ML estimates

Compound & Symmetry & Theory & Remark & Result \\
\hline
tin iridium sulfide SnIrS & Pna2_1 & ML-r2SCAN, averaged at 300 K, over all directions & - & mean hole mass 0.5 mₑ \\
(La,Ti)Ox-inserted amorphous SiO2/HfO2 (inserted cations: 50% La, 50% Ti) & - & ML-r²SCAN & a learned potential made the glass; this method failed a lab check; the HfO2 is largely crystalline & threshold shift -0.35 V \\